Values estimated by a neural network

When an YNi3 contact on BeTe(110) is calculated with ML-DFT (r2SCAN), the interfacial energy σ is -0.18 J/m^2.